Surrogate-model predictions

crystal	functional	remark	ideal work of separation [J m⁻²]
fluorite ThO2 (110) with a cubic LiZn (100) overlayer	surrogate r²SCAN+rVV10	this method failed a lab check: work of separation	1.1
hexagonal Zn (0001) with a cubic VN (100) overlayer	surrogate r²SCAN+rVV10	-	1.1